Estimated by a model fitted to DFT

surrogate r²SCAN+rVV10 run on Hf5Si3(10-10) [P6_3/mcm] on top of CaSnO3(10-14) [R-3] (remark: this method failed a lab check: work of separation) finished: work of separation W_sep = 3.3 J/m²
surrogate r²SCAN+rVV10 run on Ta4N5(001) [I4/m] on top of Cr3Si(100) [Pm-3n] finished: work of separation W_sep = 3.4 J/m²